ML-r2SCAN meta-GGA gives YMn2C2 (I4/mmm) a V/N of 11.8 A^3/atom.
ML-r2SCAN meta-GGA gives NbTi3U12N3O (Pmm2) a V/N of 17.4 A^3/atom.
ML-r2SCAN meta-GGA predicts that Sc5Ge4 (P4_12_12) has a V/N of 19.7 A^3/atom.
ML-r²SCAN+rVV10 gives Ca4AsO (Cm) a V/N of 26.9 A^3/atom.
ML-r2SCAN meta-GGA gives Ni2KSe2 (I4/mmm) a V/N of 20.1 A^3/atom.
ML-r²SCANh predicts that Mg2CdZnSi3As6Te (P1) has a V/N of 24.2 A^3/atom.
ML-r2SCAN meta-GGA gives Zn12Pd3Ni (P4/mmm) a V/N of 13.5 A^3/atom.
ML-r2SCAN meta-GGA gives Y2IrZn16 (R3m) a V/N of 15.5 A^3/atom.